Machine-learning estimates, not calculations

Fm-3m PbSe(111) on P63/mmc WSe2(0001); estimated r²SCAN+rVV10; work per unit area to separate the interface into two free surfaces: 0.28 J m⁻²
R-3c TeO3(0001) on Pnma LaBO3(100); estimated r²SCAN+rVV10; work per unit area to separate the interface into two free surfaces: 1.34 J m⁻²
R-3m SrCeN2(10-14) on Fd-3m Y2Ti2O7(100); estimated r²SCAN+rVV10; work per unit area to separate the interface into two free surfaces: 1.28 J m⁻²
R-3m YOF(0001) on P-3m1 Nd2O3(0001); estimated r²SCAN+rVV10; work per unit area to separate the interface into two free surfaces: 1.43 J m⁻²
Pmmn Ag3Sn(100) on P-6m2 InSe(0001); estimated r²SCAN+rVV10 (remark: this method failed a lab check: work of separation); work per unit area to separate the interface into two free surfaces: 0.4 J m⁻²
Fm-3m ScB12(111) on Fd-3m TiW(110) [bcc (110)]; estimated r²SCAN+rVV10; work per unit area to separate the interface into two free surfaces: 6.36 J m⁻²
VIr₃(100) (Pm-3m)/copper aluminum disulfide (110) (I-42d) junction; estimated r²SCAN+rVV10 (remark: this method failed a lab check: work of separation); work per unit area to separate the interface into two free surfaces: 2.53 J m⁻²
YNi₂(111) (Fd-3m)/yttrium orthoaluminate (110) (Pnma) junction; estimated r²SCAN+rVV10 (remark: this method failed a lab check: work of separation); work per unit area to separate the interface into two free surfaces: 2.59 J m⁻²
NiMnSb(110) (F-43m)/zirconium carbide (100) (Fm-3m) junction; estimated r²SCAN+rVV10; work per unit area to separate the interface into two free surfaces: 2.16 J m⁻²
Pnma SrIn2O4(100) on R-3m RbTmO2(10-14); estimated r²SCAN+rVV10; work per unit area to separate the interface into two free surfaces: 1.33 J m⁻²
PdCoO₂(0001) (R-3m)/germanium telluride (110) (Fm-3m) junction; estimated r²SCAN+rVV10 (remark: this method failed a lab check: work of separation); work per unit area to separate the interface into two free surfaces: 2.97 J m⁻²
Ni₂In₃(10-10) (P-3m1)/dimolybdenum nitride (001) (I4₁/amd) junction; estimated r²SCAN+rVV10; work per unit area to separate the interface into two free surfaces: 2.55 J m⁻²
molybdenum dioxide (100) (P4₂/mnm)/LaZn(110) (Pm-3m) junction; estimated r²SCAN+rVV10; work per unit area to separate the interface into two free surfaces: 2.16 J m⁻²
rubidium chloride (110) (Fm-3m)/rubidium bromide (110) (Fm-3m) junction; estimated r²SCAN+rVV10; work per unit area to separate the interface into two free surfaces: 0.57 J m⁻²
Ca₃SiO(001) (Pnma)/cadmium fluoride (110) (Fm-3m) junction; estimated r²SCAN+rVV10; work per unit area to separate the interface into two free surfaces: 2.16 J m⁻²
tungsten monoboride (001) (I4₁/amd)/lutetium niobate (110) (C2/c) junction; estimated r²SCAN+rVV10 (remark: this method failed a lab check: work of separation); work per unit area to separate the interface into two free surfaces: 1.03 J m⁻²
Ag(111) on LaPO4(010) (monazite structure); estimated r²SCAN+rVV10 (remark: this method failed a lab check: a work of adhesion's change between two substrates); reversible work per unit area to separate the interface into two free surfaces: 0.51 J m⁻²
ZrW₂(110) (Fd-3m)/cadmium tin arsenide (110) (I-42d) junction; estimated r²SCAN+rVV10 (remark: this method failed a lab check: work of separation); work per unit area to separate the interface into two free surfaces: 3.05 J m⁻²
rhenium(0001) (P6₃/mmc)/HoMg(110) (Pm-3m) junction; estimated r²SCAN+rVV10; work per unit area to separate the interface into two free surfaces: 3.41 J m⁻²
PtSb(10-10) (P6₃/mmc)/beryllium(10-11) (P6₃/mmc) junction; estimated r²SCAN+rVV10; work per unit area to separate the interface into two free surfaces: 2.12 J m⁻²
NbAu₂(10-10) (P6/mmm)/ZrRh₃(100) (Pm-3m) junction; estimated r²SCAN+rVV10; work per unit area to separate the interface into two free surfaces: 5.76 J m⁻²
Zr₂Ni(101) (I4/mcm)/SrCaGe(001) (Pnma) junction; estimated r²SCAN+rVV10 (remark: this method failed a lab check: work of separation); work per unit area to separate the interface into two free surfaces: 1.52 J m⁻²
Ta₄N₅(001) (I4/m)/lithium(100) (Im-3m) junction; estimated r²SCAN+rVV10; work per unit area to separate the interface into two free surfaces: 2.06 J m⁻²
Fm-3m LiF(100) on Fm-3m Rb2S(111); estimated r²SCAN+rVV10; work per unit area to separate the interface into two free surfaces: 0.18 J m⁻²
lead(001) in contact with carbon(111) (diamond structure); estimated r²SCAN+rVV10 (remark: this method failed its lab check); reversible work per unit area to separate the interface into two free surfaces: 0.52 J m⁻²
In(101) on Al2O3(11−20) (corundum structure); estimated r²SCAN+rVV10 (remark: this method failed a lab check: a work of adhesion's change between two substrates); reversible work per unit area to separate the interface into two free surfaces: 0.6 J m⁻²
I4/mcm Pt3Ge(112) on Fd-3m HfMo2(110); estimated r²SCAN+rVV10; work per unit area to separate the interface into two free surfaces: 5.76 J m⁻²
Pmmn Cu3Al(100) on P4/mmm FePd(001); estimated r²SCAN+rVV10; work per unit area to separate the interface into two free surfaces: 3.46 J m⁻²
Ti₃AlC(100) (Pm-3m)/Ba₂PdF₆(100) (Cmce) junction; estimated r²SCAN+rVV10 (remark: this method failed a lab check: work of separation); work per unit area to separate the interface into two free surfaces: 1.94 J m⁻²
Ta₆S(001) (C2/c)/dinickel silicide (001) (Pnma) junction; estimated r²SCAN+rVV10; work per unit area to separate the interface into two free surfaces: 5.09 J m⁻²
ZrRh₃(110) (Pm-3m)/titanium trisulfide (10-1) (P2₁/m) junction; estimated r²SCAN+rVV10 (remark: this method failed a lab check: work of separation); work per unit area to separate the interface into two free surfaces: 3.17 J m⁻²
Fm-3m Al(111) on P-6m2 WN(0001); estimated r²SCAN+rVV10; work per unit area to separate the interface into two free surfaces: 5.31 J m⁻²